Estimates, from a fitted model

Columns: ML-estimated Debye temperature [K]; ML-estimated bulk modulus [GPa]; ML-estimated thermal conductivity [W/(m K)]
P$_{0.99}$Ge$_{0.01}$ | 319 23.7 15.6
niobium vanadium germanide (Nb$_{0.97}$V$_{0.03}$Ge) (Cmcm, orthorhombic) | 420 170 12.3
intermetallic BaLa$_{2}$Cu$_{2}$ | 142 26.7 6.0
intermetallic Sc$_{0.75}$Zr$_{0.25}$Os$_{2}$ (P6$_{3}$/mmc, hexagonal) | 313 255 11.6
EuB2P2 (Fddd) | 438 82 11.8
molybdenum antimonide (MoSb) | 344 133 33.9
silver tin bismuth selenide (AgSn$_{0.58}$Bi$_{0.42}$Se$_{2}$) | 166 53 0.395
POs$_{2}$Ge$_{0.4}$Si$_{1.6}$ | 363 210 6.9
intermetallic YbCa$_{2}$ | 170 18.1 21.7
indium dysprosium oxide (In$_{1.7}$Dy$_{0.3}$O$_{3}$) | 416 177 4.60
Er$_{4}$SNi$_{2}$P$_{4}$ | 331 113 6.2
Sn4Ru | 256 91 13.3
rubidium lanthanum antimonide (Rb$_{4}$LaSb$_{12}$) | 161 22.2 0.68
chromium germanide (Cr$_{8}$Ge$_{41}$) | 381 95 8.6
titanium chromium bismuth selenide (Ti$_{0.023}$Cr$_{1.9419}$Bi$_{0.0601}$Se$_{3}$) | 271 62 2.06
intermetallic Nb$_{6}$CeIn$_{6}$ | 290 121 6.5
Ti0.85Ho0.15S2 | 334 56 1.95
LaFePO$_{0.82}$F$_{0.18}$ | 358 100 3.12
zirconium nickel sulfide (Zr$_{2}$NiS$_{5}$) | 316 59 2.86
intermetallic Ga$_{0.8}$Ni$_{0.2}$ | 331 89 30.9
cobalt nickel zirconium telluride (Co$_{0.0375}$Ni$_{0.0125}$ZrTe$_{3}$) | 185 41.0 6.4
Lu0.94Yb0.06Ni0.68Si3.13 | 464 120 20.4
intermetallic WTaTiV | 305 190 25.9
lanthanum aluminum boride (La$_{2}$Al$_{5}$B$_{4}$) (C2/m, monoclinic) | 547 107 33.0
CeNiBN | 428 161 16.8
CeBrO (P4/nmm) | 255 52 2.45
Cu$_{2}$AsSmSe$_{4}$ | 222 52 0.85
magnesium silicide (MgSi$_{3}$) | 509 75 12.0
Sr$_{2}$CaMg$_{2}$P$_{2}$O$_{2}$ | 409 69 2.24
intermetallic PrZnSn (P6$_{3}$/mmc, hexagonal) | 277 63 5.2
Ta$_{3}$BN$_{2}$ | 488 344 33.9
Ba$_{3}$Se$_{3}$N$_{8}$Cl | 214 31.6 1.48